{"formula": "Sr2OF2", "sg": "P42/mcm", "xc": "ML-r²SCAN", "remark": "without LO-TO splitting", "highest-frequency Γ mode without LO–TO splitting [1/cm]": 418}